Estimates from a network trained on simulations.

ML-r2SCAN+rVV10 predicts that CoPd₂S₆ (C2/m, monoclinic) has an unscreened Drude ħω_p of 2.04 eV.